# Estimates from a network trained on simulations for known or invented materials (not first-principles results)

We ran ML-r2SCAN on c-BN(110) with a MoNi3 overlayer and found that its interface energy per unit area is 3.96 J/m^2.
We ran ML-r2SCAN on ScPd2Ga on 6H-SiC(000-1) and found that its interface energy per unit area is 1.43 J/m^2.
When InGaP2(110) with a VPd3 overlayer is calculated with ML-r2SCAN, the interface energy per unit area is -0.03 J/m^2.
When α-Ga2O3(0001) with a NiGe overlayer is calculated with ML-r2SCAN, the interface energy per unit area is 1.53 J/m^2.
We ran ML-r2SCAN on AlSb(110) with a Bi overlayer and found that its interface energy per unit area is 0.53 J/m^2.
We ran ML-r2SCAN on AlGaN2(0001) with a ScSi overlayer and found that its interface energy per unit area is -0.30 J/m^2.
When O-terminated diamond(111) with a Hf2Ni overlayer is calculated with ML-r2SCAN, the interface energy per unit area is -6.74 J/m^2.
We ran ML-r2SCAN on Pd2B on AlP(110) and found that its interface energy per unit area is 0.61 J/m^2.
We ran ML-r2SCAN on Bi on GaSb(110) and found that its interface energy per unit area is 0.46 J/m^2.
We ran ML-r2SCAN on GaSb(100) with a Hf2Cu overlayer and found that its interface energy per unit area is 0.26 J/m^2.
When β-Ga2O3(001) with an In overlayer is calculated with ML-r2SCAN, the interface energy per unit area is 0.92 J/m^2.
We ran ML-r2SCAN on V3Si on GaN(10-10) and found that its interface energy per unit area is 1.52 J/m^2.
When InAlAs2(110) with a VP overlayer is calculated with ML-r2SCAN, the interface energy per unit area is 1.51 J/m^2.
When GaAs(100) with a Ba overlayer is calculated with ML-r2SCAN, the interface energy per unit area is -2.39 J/m^2.
When YRh5 on AlAs(001) is calculated with ML-r2SCAN, the interface energy per unit area is -0.67 J/m^2.
When Hf2Au on AlGaN2(000-1) is calculated with ML-r2SCAN, the interface energy per unit area is -0.37 J/m^2.
When Zr2Si on ZnS(001) is calculated with ML-r2SCAN, the interface energy per unit area is -0.07 J/m^2.
When c-BN(001) with a CaGe overlayer is calculated with ML-r2SCAN, the interface energy per unit area is 3.43 J/m^2.
When CdZnTe2(110) with an AuPb2 overlayer is calculated with ML-r2SCAN, the interface energy per unit area is 0.37 J/m^2.
When CdSe(0001) with a RuGa overlayer is calculated with ML-r2SCAN, the interface energy per unit area is 0.69 J/m^2.
We ran ML-r2SCAN on In2AsP(001) with an YIn overlayer and found that its interface energy per unit area is -0.96 J/m^2.
We ran ML-r2SCAN on Ge(111) with a RuAl overlayer and found that its interface energy per unit area is 0.86 J/m^2.
We ran ML-r2SCAN on AlN(0001) with a Nb3Ir overlayer and found that its interface energy per unit area is 2.45 J/m^2.
When Nb3Os on InGaAs2(001) is calculated with ML-r2SCAN, the interface energy per unit area is 0.65 J/m^2.